Estimated by a model fitted to DFT

{"compound": "Ta (110) deposited on CaH2 (001)", "method": "surrogate r2SCAN+rVV10", "remark": "this method failed a lab check: work of separation", "work of separation [J/m²]": 1.63}
{"compound": "P4132 Mo3Al2C(100) on Pm-3m Pd3Sn(111)", "method": "surrogate r2SCAN+rVV10", "work of separation [J/m²]": 3.24}
{"compound": "Ag(111) on ScB2(10−11) (aluminium diboride structure)", "method": "surrogate r2SCAN+rVV10", "remark": "this method has passed no lab check, and failed one on pairs that react", "work of separation [J/m²]": 2.04}
{"compound": "ZnCr2O4 (100) deposited on orthorhombic BaTiO3 (100)", "method": "surrogate r2SCAN+rVV10", "work of separation [J/m²]": 1.98}
{"compound": "BiNbO4 (010) deposited on K3As (0001)", "method": "surrogate r2SCAN+rVV10", "work of separation [J/m²]": 1.46}
{"compound": "LaCd (100) deposited on Th (100)", "method": "surrogate r2SCAN+rVV10", "work of separation [J/m²]": 1.74}
{"compound": "La(001) on ZrC(001) (rock salt structure)", "method": "surrogate r2SCAN+rVV10", "remark": "this method has passed no lab check, and failed one on pairs that react", "work of separation [J/m²]": 1.98}
{"compound": "P2/c ZnWO4(010) on R-3m YOF(0001)", "method": "surrogate r2SCAN+rVV10", "work of separation [J/m²]": 0.64}
{"compound": "HfS2 (0001) deposited on Cu2HgSiS4 (010)", "method": "surrogate r2SCAN+rVV10", "work of separation [J/m²]": 0.28}
{"compound": "Ti3SiC2 (0001) deposited on KHoS2 (0001)", "method": "surrogate r2SCAN+rVV10", "remark": "this method failed a lab check: work of separation", "work of separation [J/m²]": 0.43}
{"compound": "PtSb (10-11) deposited on TiRu (100)", "method": "surrogate r2SCAN+rVV10", "work of separation [J/m²]": 4.11}
{"compound": "Nb2AlC (10-10) deposited on Pt2Ge3 (100)", "method": "surrogate r2SCAN+rVV10", "work of separation [J/m²]": 2.51}
{"compound": "MgSe (100) deposited on Na3AgO2 (001)", "method": "surrogate r2SCAN+rVV10", "work of separation [J/m²]": 0.47}
{"compound": "FePd (001) deposited on hexagonal NbN (10-12)", "method": "surrogate r2SCAN+rVV10", "work of separation [J/m²]": 5}
{"compound": "Pd7Se4 (100) deposited on Ir3Si (001)", "method": "surrogate r2SCAN+rVV10", "work of separation [J/m²]": 3.17}
{"compound": "hexagonal CdSe (0001)A deposited on Mg2Sn (111)", "method": "surrogate r2SCAN+rVV10", "work of separation [J/m²]": 0.82}
{"compound": "V3B4 (001) deposited on CdTe (100)", "method": "surrogate r2SCAN+rVV10", "remark": "this method failed a lab check: work of separation", "work of separation [J/m²]": 1.95}
{"compound": "Ti2C (100) deposited on RuO2 (110)", "method": "surrogate r2SCAN+rVV10", "work of separation [J/m²]": 6.81}
{"compound": "TbHg (110) deposited on Sc4C3 (110)", "method": "surrogate r2SCAN+rVV10", "remark": "this method failed a lab check: work of separation", "work of separation [J/m²]": 2.52}
{"compound": "PtCoO2 (01-12) deposited on Ta2Te3 (20-1)", "method": "surrogate r2SCAN+rVV10", "work of separation [J/m²]": 0.83}
{"compound": "Fm-3m Pd(100) on Fm-3m ZrN(100)", "method": "surrogate r2SCAN+rVV10", "work of separation [J/m²]": 3.38}
{"compound": "Bi (0001)/rutile-structured SnO2 (101)", "method": "surrogate r2SCAN+rVV10", "remark": "this method failed a lab check: a work of adhesion's change between two substrates", "work of separation [J/m²]": 0.68}
{"compound": "VIr3 (111) deposited on Cu3Sn (100)", "method": "surrogate r2SCAN+rVV10", "work of separation [J/m²]": 4.07}
{"compound": "Zr3O (11-23) deposited on Cu2CdSnTe4 (001)", "method": "surrogate r2SCAN+rVV10", "remark": "this method failed a lab check: work of separation", "work of separation [J/m²]": 2.39}
{"compound": "Pm-3n V3Si(110) on R-3m AgScO2(01-12)", "method": "surrogate r2SCAN+rVV10", "remark": "this method failed a lab check: work of separation", "work of separation [J/m²]": 3.01}
{"compound": "P4/mmm TiAlN2(110) [rock salt (100)] on Fd-3m LiZn(100)", "method": "surrogate r2SCAN+rVV10", "work of separation [J/m²]": 1.95}
{"compound": "Nb3Te (111) deposited on hexagonal Co (0001)", "method": "surrogate r2SCAN+rVV10", "work of separation [J/m²]": 3.54}
{"compound": "AgMg (110)/rock salt-structured ZrC (110)", "method": "surrogate r2SCAN+rVV10", "remark": "this method has passed no lab check, and failed one on pairs that react", "work of separation [J/m²]": 2.49}
{"compound": "Sc (0001)/V-terminated 211 MAX-structured V2AlC (0001)", "method": "surrogate r2SCAN+rVV10", "remark": "this method has passed no lab check, and failed one on pairs that react", "work of separation [J/m²]": 3.92}
{"compound": "YB4 (100) deposited on TlInSe2 (100)", "method": "surrogate r2SCAN+rVV10", "remark": "this method failed a lab check: work of separation", "work of separation [J/m²]": 1.31}
{"compound": "Cmcm CrB(111) on P6/mmm ThNi2(10-11)", "method": "surrogate r2SCAN+rVV10", "work of separation [J/m²]": 3.72}
{"compound": "Gd2BiO2 (001) deposited on cubic CdSe (100)", "method": "surrogate r2SCAN+rVV10", "remark": "this method failed a lab check: work of separation", "work of separation [J/m²]": 1.86}